Q: What does ML-r2SCAN give for tetragonal LaNiPdSi$_2$ (space group I$\bar{4}$m2, #119)?
A: The R at λ = 450 nm is 42 %.

Task: estimate the ML-r²SCAN shifted to the HSE06 gap result for monoclinic NiSTeO$_5$F$_2$ (space group Cm, #8).
Answer: photon energy at which the direct absorption coefficient reaches 10 μm⁻¹ 5.5 eV

Q: What does ML-r2SCAN give for rhombohedral La$_6$CoCuMg$_2$ (space group R$\bar{3}$, #148)?
A: The electrical resistivity times electron MFP is 23 ×10⁻¹⁶ Ω m².

Q: What does ML-r2SCAN give for monoclinic KNa$_3$TcO$_5$ (space group C2/m, #12)?
A: The energy offset of the second conduction band from the first is 0.1 eV.

Q: What does ML-r²SCAN+U give for tetragonal Mn$_2$PaO$_6$ (space group I4/mmm, #139)?
A: The N(E$_F$) including spin-orbit coupling is 0.12 per eV per atom.

Q: What does ML-r²SCAN+U give for 4H-BaSrMn$_2$O$_6$ (at 300 kelvin)?
A: The % of heat-carrying phonon scattering from 4ph processes is 13.

Q: What does ML-r2SCAN give for monoclinic MnAl$_3$ (space group C2/m, #12)?
A: The maximum Drude plasma frequency is 2.9 eV.

Task: estimate the ML-r²SCAN+rVV10 with HSE06 band edges result for the antifluorite lithium oxide (111)/hexagonal gallium nitride (11$\bar{2}$0) interface.
Answer: conduction band offset (Li$_2$O relative to GaN) 2.4 eV

Task: estimate the ML-r²SCAN + spin-orbit coupling result for trigonal ZnVPO$_6$ (space group P$\bar{3}$1c, #163).
Answer: linear spin-splitting coefficient for holes 0.000 eV Å

Q: What does ML-r2SCAN give for SiIr3Zn4 (space group I4/mmm)?
A: The imaginary part of the interband dielectric function at 0.5 eV is 33.

Task: estimate the ML-r²SCAN+rVV10 result for rhombohedral HfCrAs$_4$Se$_2$ (space group R$\bar{3}$m, #166).
Answer: ρλ product along the best axis 26 ×10⁻¹⁶ Ω m²

Task: estimate the ML-r²SCAN+rVV10 result for monoclinic Zn$_2$Si$_2$SbAs$_3$ (space group C2, #5) (at 300 kelvin).
Answer: % of heat-carrying phonon scattering from 4ph processes 9